Sr2VZn2PO9 [C2/m], at 300 K by ML-r2SCAN -> median lifetime of the phonons responsible for heat conduction 3.22 ps